Properties predicted by machine learning for materials that may not exist (not first-principles results):

Calculations on amorphous Cr68Si27Ta5 oxide with ML-r2SCAN+rVV10 (remark: a learned potential made the glass) yield a formation energy of -2.34 eV/atom.
Calculations on the Se–S exchange defect in Ni2SeS (R3m, No. 160) (charge: 0) with ML-r²SCAN yield a formation energy of a close antisite pair of 0.11 eV.
Calculations on a K vacancy (V_K) in K2Hg3Si2S8 (C2, No. 5) with ML-r2SCAN with HSE06 band edges (remark: further charges may be stable) yield a (0/-) defect level above the top of the valence band of 0.44 eV.
With ML-HSE, we obtain for AlBO3 (R-3c, No. 167) an optical permittivity ε_opt of 2.98.
With ML-r²SCAN, we obtain for Zr3Re10N20 (Pnnm, No. 58) a shear modulus G of 141 GPa.
With ML-r2SCAN with HSE06 band edges, we obtain for Pt at the H position (Pt_H) in Ca2(OH)2BrCl (P3m1, No. 156) (at the defect's most favorable μ limit) (remark: further charges may be stable) a defect formation energy with E_F halfway between the VBM and CBM of 2.81 eV.
With ML-HSE06 + spin-orbit coupling, we obtain for In0.125Al0.875Sb/In0.0625Al0.9375Sb on GaSb(001) (remark: this method failed a lab check) a conduction-band offset (In0.0625Al0.9375Sb minus In0.125Al0.875Sb) of 0.01 eV.
With ML-r²SCAN, we obtain for the (0001) surface of Si5MoIrOs3 (R3) a WF of 4.87 eV.